Estimated by a model fitted to DFT

low quartz (SiO2), As_Si–Cu_i pair
functional: surrogate DFT-HSE06
remark: shallow levels aren't counted
transition level above valence band (+2/+1): 2.25 eV

beta-SiC, N_Si–P_Si pair
functional: ML-DFT-HSE06
remark: shallow levels aren't counted
transition level above valence band (+1/0): 1.91 eV